About these data: all values are estimated by a machine-learned model of the named method and are neither calculated nor measured. Some random noise has been added.

Within estimated HSE06, the binding energy (neutral defects, > 0 is attractive) for the Co_i–Pt_i center in quartz-type GeO2 comes to 2.6 eV.
Next is a $\mathrm{Pd_{i}}$-$\mathrm{Cl_{C}}$ pair in diamond (C), where estimated HSE06 puts the E$_b$ (neutral pair from neutral constituents, isolated defects minus complex) at 2.6 eV.
For a Li–Sc defect pair (Li_i–Sc_i) in MgO, the pair binding energy for neutral defects (isolated defects minus complex) expected from estimated HSE06 is 0.68 eV.
In estimated HSE06, the binding energy of the complex (neutral defects, isolated defects minus complex) associated with the B_Ge-H_O complex in rutile germanium dioxide (P4₂/mnm) is about 1.47 eV.
As for ML WS2 containing an extra Cr atom on the monolayer and an added N atom on top of the layer as nearest neighbours, the neutral-pair binding energy with estimated HSE06 comes out at 4.5 eV.
The pair binding energy (energy released on pairing) for neutral defects obtained with estimated HSE06 for the Pdᵢ–Zn_Ge pair in rutile GeO₂ (P4₂/mnm, #136) is 5.1 eV.
Turning to Ba on Al's site next to interstitial Cu in rhombohedral LaAlO3 (R-3c), the estimated HSE06 binding energy of the complex (energy released on pairing) for neutral defects amounts to 4.7 eV.
Method: estimated HSE06; property: pair binding strength (energy by which the neutral pair lies below its separate neutral constituents); structure: the 1NN complex of the V_W defect with N occupying one S site in ML WS2; value: 0.6 eV.
Within estimated HSE06, the binding energy E_b for neutral defects (> 0 is attractive) for a fluorine–hydrogen defect pair (F_S–H_i) in tungstenite (tungsten(IV) sulfide) (P63/mmc) comes to about 0.96 eV.
[estimated HSE06] The binding energy E_b (positive if bound) for neutral defects for the complex formed by Y at the Al position and Fe in an interstitial position in alpha-alumina is 0.9 eV.
With exchange and correlation described by estimated HSE06, the neutral-state binding energy for a pair of adjacent defects in ML WSe2 comprising Bi at a site normally held by Se and Cl on the Se sublattice is about 1.3 eV.
